# Values estimated by a neural network

## trigonal Al3Fe4V2 (space group P-3m1)
ML-DFT (r2SCAN) results
ħω_p: 2.25 eV

## SrMg(100) (Pm-3m) on RbF(100) (Fm-3m)
ML-r2SCAN+rVV10 with HSE06 band edges results
remark: this method failed a lab check
barrier height Φ_Bn: 0.69 eV

## monoclinic Ni2Mg2As2N (space group C2/m)
ML-DFT (r2SCAN) results
modulus of rigidity (G): 34.3 GPa

## tetragonal GaInAg6 (space group P4/mmm)
ML-DFT (PBEsol) results
electrical resistivity at 300 K: 6.2 uOhm cm

## hexagonal HfGeC6 (space group P6_3mc)
ML-HSE06+D3 results
estimated bandgap: 1.58 eV

## Ca2BiI (space group I41/amd), at 300 K
ML-r2SCAN+rVV10 results
lattice thermal conductivity without isotope scattering: 1.68 W m⁻¹ K⁻¹

## Ca4AlNbO8 (space group P21/c), W on Nb's site, in the growth that favours it most
ML-r2SCAN with HSE06 band edges results
remark: further charges may be stable
E_form (E_F at midgap): -1.30 eV

## cubic SnZr3O8 (space group Ia-3)
ML-DFT (r2SCAN) results
formation energy from the elements: -3.23 eV/atom

## TlInO3 (space group R-3)
ML-r2SCAN+U+rVV10 results
modulus of rigidity (G): 46.9 GPa

## triclinic W4Sc3CoY4O24 (space group P1)
ML-r2SCAN+rVV10 results
m_e*: 7.5 m0

## rhombohedral MnPdO3 (space group R-3), Pd(i) diffusion, ion charge: 2, path: the easiest
ML-HSE06 on a learned potential's paths results
migration barrier: 1.07 eV

## amorphous Hf46Sc28Mo20Ca6 oxynitride with 22% N
ML-r2SCAN with HSE06's shift results
remark: a learned potential made the glass; this method failed a lab check
estimated optical band gap (Tauc): 3.44 eV

## Al (space group Fm-3m), dilute Sc solute
ML-DFT (r2SCAN) results
solution energy E_sol (elemental solute reference): -1.22 eV

## film of Ag(111) on LiGaO2(010) (β-NaFeO2 structure)
ML-r2SCAN+rVV10 with HSE06 band edges results
barrier height Φ_Bn: 1.92 eV

## CsAuThTe3 (space group Cmcm)
ML-r2SCAN+rVV10 results
effective mass of holes: 0.58 m0

## CdS(110) (F-43m)/CaZn2As2(0001) (P-3m1) heterojunction
ML-r2SCAN+rVV10 with HSE06 band edges results
VBO (CdS relative to CaZn2As2): -1.52 eV

## a-Ti0.7Al0.3O1.85/GaN interface
ML-r2SCAN with hybrid band edges results
remark: a learned potential made the glass; this method failed a lab check
electron tunneling barrier: 0.94 eV

## monoclinic CoMgLa9Si20 (space group P2_1/m), Si(i) diffusion, path: the easiest
ML-r2SCAN on a learned potential's paths results
migration barrier: 0.89 eV

## hexagonal Bi2CrTi6 (space group P-62m)
ML-DFT (r2SCAN) results
ħω_p: 1.55 eV

## monoclinic AsS2 (space group C2)
ML-r2SCAN+rVV10 results
m_e*: 0.72 m0

## SrAl2As2O7 (space group R-3c), temperature: 300
ML-DFT (r2SCAN) results
lattice contribution to the thermal conductivity at room temperature (directional average, single isotope per element, r2SCAN + BTE): 4.0 W m⁻¹ K⁻¹

## (11-20) rhombohedral Cu6Ga2C11N11 surface (space group R3m)
ML-r2SCAN+rVV10 results
E_surf: 0.41 J/m^2

## tetragonal V4La2Ge3Sb (space group P-4m2)
ML-DFT (r2SCAN) results
modulus of rigidity (G): 52 GPa

## triclinic TiLi2RbCsO4 (space group P-1)
ML-DFT (r2SCAN) results
bulk elastic modulus: 42.4 GPa

## non-crystalline Al0.71B0.21Si0.08O0.268N0.848
ML-DFT (r2SCAN) results
remark: a learned potential made the glass
static k value: 9.2

## non-crystalline (Al2O3)0.393(Y2O3)0.316(HfO2)0.291
ML-DFT (r2SCAN) results
remark: a learned potential made the glass
static k value: 14.3

## rhombohedral Zn3Mg4Te2Se5 (space group R-3m), neutral Te-site vacancy (V(Te)), Te-rich chemical potentials
ML-DFT (r2SCAN) results
formation enthalpy: 2.18 eV

## YP(100) (Fm-3m) on ZnTe(110) (F-43m), lattice match 2
ML-r2SCAN+rVV10 with HSE06 band edges results
remark: this method failed a lab check
barrier height Φ_Bn: 1.36 eV

## monoclinic Sn3Cu11Co13Mn3O36 (space group C2/m)
ML-r2SCAN+U results
bulk elastic modulus: 180 GPa

## triclinic C10H16CaCuO10 (space group P-1)
ML-r2SCAN+rVV10 results
estimated bandgap: 1.78 eV

## amorphous S30Ge9Se61
an ML model of a learned potential results
mass density ρ_m: 3.42 g/cm³

## amorphous Y53As47 oxynitride with 34% N
ML-DFT (r2SCAN) results
remark: a learned potential made the glass
form. energy: -2.30 eV/atom